Estimated by a model fitted to DFT

P4/mmm TiAl(101) on Fd-3m Si(110) by ML-r²SCAN+rVV10 (remark: this method failed a lab check: work of separation) -> interfacial work of separation 3 J/m^2